Output of a DFT surrogate (not calculations):

amorphous Al–Hf–Sr–O–N (30.75 at.% Al, 7.89 at.% Hf, 0.79 at.% Sr, 56.33 at.% O and 4.24 at.% N) was studied in ML-r2SCAN+rVV10 (remark: a learned potential made the glass), where its E equals 158 GPa.
amorphous SiO₂/HfO₂ with a mixed-oxide dipole layer (50% Y, 50% Zr) was studied in ML-r2SCAN meta-GGA (remark: a learned potential made the glass; this method failed a lab check; the HfO2 is largely crystalline), where its Vth change equals -0.230 V.
Ca₂Ir₂Cu (Immm, No. 71) was studied in ML-r2SCAN meta-GGA, where its shear modulus equals 43.5 GPa.
amorphous Si74Zr26 oxide was studied in ML-r2SCAN+rVV10 (remark: a learned potential made the glass), where its E equals 68 GPa.
Within ML-r2SCAN+rVV10, amorphous Sn44Ga31In25 oxide (remark: a learned potential made the glass) is found to have a formation energy E_f of -1.83 eV/atom.
Within ML-r2SCAN meta-GGA, CaZn2(PO4)2 (P-1) is found to have a bulk elastic modulus of 72 GPa.
Ga(010) on CaSnO3(001) (orthorhombic perovskite structure) was studied in ML-r2SCAN+rVV10 with HSE06 band edges, where its Schottky barrier Φ_n equals 0.47 eV.
Interstitial Se (Seᵢ) diffusion in HgSe (F4̄3m, No. 216) (path: the easiest) was studied in ML-HSE06 on a learned potential's paths, where its diffusion barrier equals 0.13 eV.